Estimates, from a fitted model

# ML-estimated characteristic Debye temperature [K]
LaDyTaPd3 intermetallic: 192
HoInZn2: 274
Li0.88Nb3O0.3N3.7: 503
HfMg2 intermetallic: 283
BaIn2Ni intermetallic: 200
Ta0.96Cr0.04CoSi (tantalum chromium cobalt silicide): 467
CaSr3CoO6 (calcium strontium cobalt oxide): 409
MnSiNi2: 351
BaLa2NiO5 (barium lanthanum nickel oxide): 333
Pb1.41Bi0.59Pd intermetallic: 155
P4Ru6Y: 436
EuFe2Ge2 (europium iron germanide): 292
TmCoB4 (thulium cobalt boride): 672
Sc0.9Rh2Au1.1 intermetallic: 309
Ca8YAl3: 286
Na0.95Ba0.05 intermetallic: 150
Cs0.97Ag0.03CSN: 130
Sc5Sn2In: 313
Sm2Hf2O7 [Fd-3m]: 458
LuBe2Ga20 intermetallic: 279
Sn0.94Ti0.06O2 (tin titanium oxide) [P4_2/mnm, No. 136]: 564
Ru0.84Te0.16As3: 368
Nb3Pd0.02Pt0.98 intermetallic: 322
Li0.27Cu0.03TaS2: 260
LuV6Sb6 (lutetium vanadium antimonide) [P6/mmm, No. 191]: 304
Sr2Sn2As2OF2: 231
Lu0.58Sc0.42MnSi: 377
RbZnPO4 (rubidium zinc phosphate): 319
Tm3NbCd3Sn3 intermetallic: 236
MgPt3Si (magnesium platinum silicide): 252
GdAs0.5N0.5: 313
CeP2Ru2: 353